orthorhombic MgO2 [#58] by ML-DFT-r2SCAN -> bulk modulus B 140 GPa
hexagonal AgIrS2 [#194] by ML-DFT-r2SCAN -> estimated bandgap 1.10 eV
Sr2ThTe4 [Fd-3m], (310) surface by ML-DFT-PBEsol -> γ_surf 0.42 J/m^2
hexagonal CaAgP(10-10)/orthorhombic SrH2(100) heterojunction by ML-r2SCAN+rVV10 with HSE06 band edges -> barrier height for holes going from CaAgP to SrH2 2.77 eV
triclinic Rb5NaTl2Rh2I6Br8 [#2] by ML-r2SCAN+rVV10 -> valence-band hole effective mass 3.3 m0
Pb3Pt/ZrO2 by ML-DFT-r2SCAN (remark: a learned potential made the glass) -> rigid work of separation 0.23 J/m^2
triclinic SrLa8In10Cu3 [#1] by ML-DFT-r2SCAN -> bare plasma frequency ωpl 1.78 eV
monoclinic Ti4PtN2Te2 [#12] by ML-r2SCAN+rVV10 -> bulk modulus B 97 GPa
rhombohedral Ba2Mg2CdBi4Te7S4(2-1-13) [#146] by an ML model of the study of adsorption in HSE06+D4 (starting from r2SCAN's structures) -> HSE06-D4 adsorption energy of OH 0.16 eV
PbHf0.25Ti0.75O3/KTaO3 heterojunction (substrate: SrTiO3(001)) by an ML model of a dielectric-dependent hybrid with spin–orbit coupling (remark: this method failed a lab check) -> barrier height for holes going from PbHf0.25Ti0.75O3 to KTaO3 1.25 eV
tetragonal YSi2(001)/trigonal SiO2(01-11) interface, lattice match 2 by ML-r2SCAN+rVV10 with HSE06 band edges (remark: this method failed a lab check) -> Schottky barrier height for electrons 3.18 eV
MgS0.4375Te0.5625/In0.4375Al0.5Ga0.0625As0.75P0.25 on GaSb(001) by ML-HSE06 with spin–orbit coupling (remark: this method failed a lab check) -> barrier height for holes going from MgS0.4375Te0.5625 to In0.4375Al0.5Ga0.0625As0.75P0.25 -0.81 eV
orthorhombic C3H7PO2 [#19] by ML-r2SCAN+rVV10 -> valence-band hole effective mass 9.1 m0
tetragonal LaAsOS2 [#129], S_La by ML-r2SCAN with HSE06 band edges (remark: further charges may be stable) -> ε(-1/0) − Ev 0.27 eV
monoclinic Mg10SiGeO8(AlO3)4 [#12] by ML-DFT-r2SCAN -> valence-band hole effective mass 6.3 m0
pyrochlore Lu2Sn2O7(110)/cubic GaP(100) heterojunction, lattice match 2 by ML-r2SCAN+rVV10 with HSE06 band edges -> barrier height for holes going from Lu2Sn2O7 to GaP -2.74 eV
tetragonal Zn4RuAu2(001) [#139] by ML-DFT-r2SCAN -> γ_surf 0.93 J/m^2
KAg2AlO3 [Pnma] by ML-DFT-r2SCAN -> valence-band hole effective mass 2.23 m0
melt-quenched amorphous Se0.49Ge0.45S0.06 by ML-DFT-r2SCAN (remark: a learned potential made the glass) -> ε(0) 16.9
monoclinic Ba3SrCa2S6 [#12], F_S, at the chemical potential limit most favorable to the defect by ML-r2SCAN+rVV10 with HSE06 band edges (remark: further charges may be stable) -> formation energy with the Fermi level at midgap -0.60 eV
MgCu2-type HfMo2(100)/hexagonal Li3P(0001) interface by ML-r2SCAN+rVV10 with HSE06 band edges (remark: this method failed a lab check) -> Schottky barrier height for electrons -0.12 eV
β-Al0.75In0.5Ga0.75O3/β-Al0.75Ga1.25O3 heterojunction (substrate: β-Al0.75Ga1.25O3(001)) by an ML model of a dielectric-dependent hybrid with spin–orbit coupling (remark: this method failed a lab check) -> barrier height for electrons going from β-Al0.75In0.5Ga0.75O3 to β-Al0.75Ga1.25O3 0.70 eV
IrSn/AlN(10-10) metal-semiconductor junction by ML-r2SCAN with HSE06 band edges (remark: this method failed a lab check) -> Schottky barrier height for electrons 3.12 eV
scheelite-type CaZnF4(001) with an orthorhombic Pd3B(110) overlayer by ML-r2SCAN+rVV10 (remark: this method failed a lab check) -> ideal work of separation 0.65 J/m^2